amorphous Hf69Na14Co13Si4 oxide / ML-r2SCAN+rVV10 (remark: a learned potential made the glass) / energy of formation -3.39 eV/atom